Estimated by a model fitted to DFT

When a nearest-neighbor $\mathrm{Mg_{Ga}}$–$\mathrm{N_{i}}$ pair in zinc-blende gallium(III) arsenide in F$\bar{4}$3m is calculated with estimated hybrid DFT (HSE06), the association energy (($\mathrm{Mg_{Ga}}$-$\mathrm{N_{i}}$)$^{2-}$ from $\mathrm{Mg_{Ga}}^{-}$ + $\mathrm{N_{i}}^{-}$, positive means attraction) is -0.06 eV. We ran surrogate hybrid DFT (HSE06) on a nearest-neighbor $\mathrm{F_{i}}$–$\mathrm{Li_{i}}$ pair in monoclinic zirconium dioxide and found that its association energy (($\mathrm{F_{i}}$-$\mathrm{Li_{i}}$)$^{0}$ from $\mathrm{F_{i}}^{-}$ + $\mathrm{Li_{i}}^{+}$, positive means attraction) is 0.65 eV. When a nearest-neighbor $\mathrm{C_{O}}$–$\mathrm{Zr_{Sn}}$ pair in rutile stannic oxide is calculated with surrogate hybrid DFT (HSE06), the association energy (($\mathrm{C_{O}}$-$\mathrm{Zr_{Sn}}$)$^{4+}$ from $\mathrm{C_{O}}^{4+}$ + $\mathrm{Zr_{Sn}}^{0}$, positive means attraction) is 0.33 eV. We ran ML-hybrid DFT (HSE06) on Si on Ge's site next to interstitial N in diamond-cubic Ge in Fd-3m and found that its association energy (Fermi energy at the conduction band edge, positive means attraction) is 0.54 eV. We ran ML-estimated hybrid DFT (HSE06) on a nearest-neighbor $\mathrm{Ta_{Ge}}$–$\mathrm{F_{i}}$ pair in alpha-quartz germania in P3$_{1}$21 and found that its association energy (neutral defects, positive means attraction) is 4.64 eV. When a nearest-neighbor $\mathrm{Cr_{i}}$–$\mathrm{Na_{i}}$ pair in sapphire (aluminum oxide) is calculated with surrogate hybrid DFT (HSE06) (remark: shallow levels aren't counted), the (2+/+) defect level above the top of the valence band is 4.72 eV. When a nearest-neighbor $\mathrm{Fe_{i}}$–$\mathrm{Ni_{i}}$ pair in HfO$_{2}$ (hafnia) in Pca2$_{1}$ is calculated with ML-predicted hybrid DFT (HSE06), the association energy (($\mathrm{Fe_{i}}$-$\mathrm{Ni_{i}}$)$^{2+}$ from $\mathrm{Fe_{i}}^{+}$ + $\mathrm{Ni_{i}}^{+}$, positive means attraction) is 0.09 eV. We ran ML-predicted hybrid DFT (HSE06) on a nearest-neighbor $\mathrm{Y_{Al}}$–$\mathrm{Zn_{Al}}$ pair in wurtzite aluminum nitride and found that its association energy (($\mathrm{Y_{Al}}$-$\mathrm{Zn_{Al}}$)$^{0}$ from $\mathrm{Y_{Al}}^{0}$ + $\mathrm{Zn_{Al}}^{0}$, positive means attraction) is 0.16 eV. When Al on Ga's site next to Cd on Ga's site in beta-Ga2O3 in C2/m is calculated with ML-estimated hybrid DFT (HSE06) (remark: shallow levels aren't counted), the (0/-) defect level above the top of the valence band is 0.95 eV. When a nearest-neighbor $\mathrm{Ge_{W}}$–$\mathrm{N_{Se}}$ pair in 2H-tungsten diselenide is calculated with surrogate hybrid DFT (HSE06), the association energy (($\mathrm{Ge_{W}}$-$\mathrm{N_{Se}}$)$^{-}$ from $\mathrm{Ge_{W}}^{0}$ + $\mathrm{N_{Se}}^{-}$, positive means attraction) is 0.03 eV. We ran ML-predicted hybrid DFT (HSE06) on a nearest-neighbor $\mathrm{Si_{Zn}}$–$\mathrm{Ta_{Zn}}$ pair in wurtzite zinc(II) oxide (remark: shallow levels aren't counted) and found that its (5+/4+) defect level above the top of the valence band is 1.23 eV. We ran ML-hybrid DFT (HSE06) on a nearest-neighbor $\mathrm{P_{La}}$–$\mathrm{Cu_{i}}$ pair in rhombohedral perovskite LAO (remark: shallow levels aren't counted) and found that its (-/2-) defect level above the top of the valence band is 4.63 eV. When a nearest-neighbor $\mathrm{S_{Si}}$–$\mathrm{Li_{i}}$ pair in zinc-blende silicon carbide is calculated with ML-predicted hybrid DFT (HSE06) (remark: shallow levels aren't counted), the (3+/2+) defect level above the top of the valence band is 1 eV. We ran estimated hybrid DFT (HSE06) on Zn on Ge's site next to interstitial Ni in zinc-blende SiGe in F-43m (an ordered alloy) (remark: shallow levels aren't counted) and found that its (-/2-) defect level below the bottom of the conduction band is 0.29 eV. When a nearest-neighbor $\mathrm{Be_{Hf}}$–$\mathrm{Zr_{Hf}}$ pair in hafnon (hafnium orthosilicate) is calculated with estimated hybrid DFT (HSE06), the association energy (($\mathrm{Be_{Hf}}$-$\mathrm{Zr_{Hf}}$)$^{-}$ from $\mathrm{Be_{Hf}}^{-}$ + $\mathrm{Zr_{Hf}}^{0}$, positive means attraction) is 0.13 eV. When Ca on In's site next to a vacancy of In in InGaZnO4 in P2/m (an ordered alloy) is calculated with ML-predicted hybrid DFT (HSE06), the association energy (($\mathrm{Ca_{In}}$-$\mathrm{V_{In}}$)$^{3-}$ from $\mathrm{Ca_{In}}^{-}$ + $\mathrm{V_{In}}^{2-}$, positive means attraction) is -0.34 eV. We ran ML-DFT (r2SCAN) on migration of the He interstitial in orthorhombic disilicon dinitride oxide in Cmc2$_{1}$ (q=-2) and found that its migration barrier is 0.8 eV. We ran estimated hybrid DFT (HSE06) on a nearest-neighbor $\mathrm{C_{Zr}}$–$\mathrm{Na_{i}}$ pair in ordered Hf$_{0.5}$Zr$_{0.5}$O$_{2}$ in Pc (compositionally ordered alloy) and found that its association energy (($\mathrm{C_{Zr}}$-$\mathrm{Na_{i}}$)$^{3-}$ from $\mathrm{C_{Zr}}^{4-}$ + $\mathrm{Na_{i}}^{+}$, positive means attraction) is 2.07 eV. We ran surrogate hybrid DFT (HSE06) on C on O's site next to interstitial Ni in bixbyite In2O3 in Ia-3 and found that its association energy (neutral defects, positive means attraction) is 1.16 eV. We ran ML-hybrid DFT (HSE06) on a nearest-neighbor $\mathrm{N_{O}}$–$\mathrm{Ni_{i}}$ pair in anatase titania in I4$_{1}$/amd (remark: shallow levels aren't counted) and found that its (0/-) defect level above the top of the valence band is 3.34 eV. We ran ML-estimated hybrid DFT (HSE06) on a nearest-neighbor $\mathrm{Lu_{Si}}$–$\mathrm{S_{O}}$ pair in α-quartz silicon dioxide and found that its association energy (($\mathrm{Lu_{Si}}$-$\mathrm{S_{O}}$)$^{0}$ from $\mathrm{Lu_{Si}}^{0}$ + $\mathrm{S_{O}}^{0}$, positive means attraction) is 1.98 eV. We ran ML-estimated hybrid DFT (HSE06) on a nearest-neighbor $\mathrm{Re_{B}}$–$\mathrm{Mn_{i}}$ pair in BN (boron nitride) in F$\bar{4}$3m and found that its association energy (Fermi energy at the conduction band edge, positive means attraction) is 2.04 eV. When migration of the Pt interstitial in zinc-blende gallium antimonide in F$\bar{4}$3m (q=0) is calculated with estimated DFT (r2SCAN), the migration barrier is 0.48 eV. We ran ML-hybrid DFT (HSE06) on a nearest-neighbor $\mathrm{Ge_{C}}$–$\mathrm{O_{i}}$ pair in cubic diamond (carbon) and found that its association energy (neutral defects, positive means attraction) is 0.03 eV.